Machine-learning estimates, not calculations

α-Ga(001) on orthorhombic VB(001) by estimated r2SCAN+rVV10 => work of separation 3.3 J/m²
cubic TbHg(100) on L12 NbRh3(100) by estimated r2SCAN+rVV10 => work of separation 4 J/m²
cubic GaP(110) on trigonal BaMg2As2(0001) by estimated r2SCAN+rVV10 => work of separation 0.8 J/m²
orthorhombic V2B3(010) on pyrite-type PtAs2(110) by estimated r2SCAN+rVV10 (remark: this method failed a lab check: work of separation) => work of separation 3.5 J/m²
face-centered cubic Pt(110) on α-Th(100) by estimated r2SCAN+rVV10 => work of separation 5.8 J/m²
Ni(111)/HfC(110) by estimated r2SCAN+rVV10 (remark: this method has passed no lab check, and failed one on pairs that react) => work of separation 4.6 J/m²
orthorhombic CaZrO3(100) on orthorhombic V2MoO8(010) by estimated r2SCAN+rVV10 => work of separation 1.9 J/m²
Sn(100) on BaWO4(101) (scheelite structure) by estimated r2SCAN+rVV10 (remark: this method failed a lab check: a work of adhesion's change between two substrates) => work of separation 0.4 J/m²
P63/mmc Co(0001) on Fm-3m ThP(100) by estimated r2SCAN+rVV10 => work of separation 2.8 J/m²
Pm-3m TmIn3(100) on I-42d ZnSnSb2(100) by estimated r2SCAN+rVV10 (remark: this method failed a lab check: work of separation) => work of separation 1.3 J/m²
Fm-3m VN(100) on Cmcm NiB(010) by estimated r2SCAN+rVV10 => work of separation 2.7 J/m²
P63/mmc TiSe(10-10) on Pm-3m PrCd(100) by estimated r2SCAN+rVV10 => work of separation 1.7 J/m²
tetragonal Sn(100) on hexagonal Sr(10-10) by estimated r2SCAN+rVV10 => work of separation 1.6 J/m²
rutile-type RuO2(101) on trigonal CaCd2P2(10-11) by estimated r2SCAN+rVV10 (remark: this method failed a lab check: work of separation) => work of separation 1.3 J/m²
hexagonal Cd(0001) on high-temperature hexagonal BaAl2O4(0001) by estimated r2SCAN+rVV10 (remark: this method failed a lab check: work of separation) => work of separation 0.7 J/m²
Ce(111)/O-ended PdCoO2(0001) by estimated r2SCAN+rVV10 (remark: this method has passed no lab check, and failed one on pairs that react) => work of separation 5.2 J/m²